# Estimates from a network trained on simulations (not first-principles results)

Calculations on the ZnTe/CdS0.25Se0.625Te0.125 heterojunction (substrate: ZnS0.0625Te0.9375(001)) with ML-HSE06 + spin-orbit coupling (remark: this method failed a lab check) yield a CBM of CdS0.25Se0.625Te0.125 relative to ZnTe of -1.37 eV.

Calculations on the (103) facet of Pd6Ag5As in Immm with ML-RPBE yield a DFT-RPBE adsorption energy E_ads of H of -0.24 eV.

With ML-r2SCAN+rVV10 with HSE06 band edges, we obtain for F-43m NbRuSb(100) on P63/mmc MoTe2(0001) a VBM of NbRuSb relative to MoTe2 of 0.27 eV.

With ML-DFT (r2SCAN), we obtain for the (0001) facet of YAg4Br7 in P-31m a surface energy γ of 0.07 J/m^2.

With ML-r2SCAN+rVV10, we obtain for P4/mcc NbTe4(100) on P63/mmc Tb(10-10), fit 4 (remark: this method failed a lab check) an ideal work of separation of 2.65 J/m^2.

Calculations on Ag3Au8In2 in Cmmm with ML-DFT (r2SCAN) yield an estimated Eg of 0.00 eV.

Calculations on ScHfCu10 in Pmmm with ML-DFT (r2SCAN) yield a heat of formation of -0.09 eV atom⁻¹.

Calculations on a-Hf0.59Y0.33B0.08O0.735N0.706 with ML-r2SCAN with HSE06's shift (remark: a learned potential made the glass; this method failed a lab check) yield an estimated Tauc gap of 3.32 eV.

Calculations on a Rb vacancy defect in RbY5Se8 in C2/m with ML-hybrid DFT (HSE06) (remark: further charges may be stable) yield a transition level ε(+/0) measured from the VBM of 0.07 eV.

With ML-r2SCAN+rVV10, we obtain for the (001) facet of HfCo4W3Se16 in P2/m a work function φ of 5.63 eV.

With ML-r2SCAN, without spin-orbit coupling, over all directions, we obtain for GaBi15O24 in Pm a CBM effective mass of 0.51 mₑ.

Calculations on Mg5Be4Cu4Pd3 in Pm with ML-DFT (r2SCAN) yield an intrinsic resistivity at 300 K of 10.1 μΩ cm.

Calculations on BaBi2Se4 in R-3m with ML-r2SCAN+rVV10, without spin-orbit coupling, averaged at 300 K, over all directions yield an average effective mass of holes of 0.71 mₑ.

With ML-r2SCAN+rVV10 with HSE06 band edges, we obtain for a LaRh (010)/Te (10-10) stack (remark: this method failed a lab check) an n-type Schottky barrier height of 0.31 eV.

Calculations on Mg3NiMo2O10 in P-1 with ML-r2SCAN+U yield a hole effective mass mh* of 6.5 mₑ.

With ML-DFT (r2SCAN), we obtain for InZr7Te14 in P3 a bulk modulus of 17.9 GPa.

Calculations on P4/mmm MnAl(001) on F-43m GaSb(100) with ML-r2SCAN+rVV10 with HSE06 band edges (remark: this method failed a lab check) yield an n-type Schottky barrier height of 0.58 eV.

With ML-r2SCAN+rVV10, we obtain for ZrZnTe3 in Pnma a heat of formation of -0.76 eV atom⁻¹.

Calculations on a neutral Ba vacancy defect in Ba3V10Te10Ir15Br2 in R3m (under barium-rich conditions) with ML-DFT (r2SCAN) yield a defect formation enthalpy ΔHf of 3.35 eV.

With ML-DFT (r2SCAN), we obtain for SrLi2MgF6 in P2_1/c a hole effective mass mh* of 14.9 mₑ.

Calculations on ScB3O6 in C2 with ML-r2SCANh yield a heat of formation of -2.93 eV atom⁻¹.

Calculations on the β-AlGaO3/β-Ga2O3 heterojunction (substrate: β-Al0.75In0.25GaO3(010)) with an ML model of a dielectric-dependent hybrid + spin-orbit coupling (remark: this method failed a lab check) yield a CBM of β-Ga2O3 relative to β-AlGaO3 of -1.08 eV.

Calculations on the (510) facet of Cs2Se2O7 in C2/c with ML-DFT (r2SCAN) yield an IP of 7.20 eV.

With ML-DFT (r2SCAN), we obtain for the (01-12) facet of Gd2Ni17 in R-3m a surface energy γ of 2.08 J/m^2.

Calculations on Zr3NaB4 in Pmmm with ML-DFT (r2SCAN) yield a ħω_p of 3.23 eV.

With ML-HSE06 + spin-orbit coupling, we obtain for In0.5Ga0.5As/InAs on GaSb(001) (remark: this method failed a lab check) a VBM of In0.5Ga0.5As relative to InAs of 0.16 eV.

With ML-DFT (r2SCAN), we obtain for Sr-doped Ni at 750 K a segregation free energy at grain boundaries (ΔF_seg) of -2.17 eV.

Calculations on the (100) surface of Fe5Ga3Ge2 in C2/m with ML-DFT (r2SCAN) yield a work function φ of 4.54 eV.

With ML-r2SCAN with HSE06's shift, we obtain for a-Mg38Ge29Sb9Se24 (remark: a learned potential made the glass; this method failed a lab check) an estimated Tauc gap of 1.37 eV.

With ML-r2SCAN+rVV10, we obtain for amorphous Zr53Ge47 oxide (remark: a learned potential made the glass) a mass per unit volume of 4.87 g/cm³.

Calculations on the (112) facet of Pd2CuIn in I4/mmm with ML-DFT (r2SCAN) yield a work function φ of 4.63 eV.

With ML-r2SCAN+rVV10 with HSE06 band edges, we obtain for P6/mmm TaB2(0001) on Pna21 MgSiN2(010) (remark: this method failed a lab check) an n-type Schottky barrier height of 2.43 eV.